Throughout this document, values are a machine-learned model's estimates of what the named functional would produce, not calculations or measurements. Some random noise has been added.

Checked the ML-HSE06 attachment energy (one extra neutral interstitial joining a neutral cluster, positive if bound) for the defect in germanium made by adding a single Pt interstitial to a cluster of three S substituted next to a vacancy and got 1.18 eV.
If ML-HSE06 is used for Zr on the Ge sublattice paired with substitutional Al on the Ge site at nearest-neighbour distance in germanium, the resulting binding energy (energy released when two neutral defects form a neutral pair) is about 0.1 eV.
The short answer is that the ML-HSE06 pair binding strength (energy by which the neutral pair lies below its separate neutral constituents) for the nearest-neighbour pair of a single Ru interstitial and one Li atom in place of a host Ge atom in SiGe, ordered as zinc blende (the real alloy is random) is 2.83 eV.
Property: defect-pair binding energy; system: Nb on the Si sublattice and a substitutional O atom on neighbouring sites in Si (Fd-3m) (remark: all defects neutral); ML-HSE06 value: 2.0 eV.
The neutral-pair binding energy (positive when the pair is more stable than its separate neutral parts) obtained with ML-HSE06 for the nearest-neighbour pair of Br substituting for Ge and one N atom in place of a host Ge atom in Ge (Fd-3m) is 2.29 eV.
The predicted defect-pair binding energy (all species neutral, positive for attraction) for a single Br atom replacing Si in the first coordination shell of a substitutional Y atom in Si, using ML-HSE06, is 3.31 eV.
The short answer is that the ML-HSE06 defect-defect binding energy for one H atom in place of a host Si atom as a nearest neighbour of the F interstitial in SiGe, ordered as zinc blende (the real alloy is random) (remark: all defects neutral) is 1.9 eV.
For the Mn interstitial trapped by a vacant site bordered by three Zn in substitutional positions in germanium, the ML-HSE06 trapping energy (energy released when the neutral cluster binds one more neutral interstitial) is about 1.99 eV.
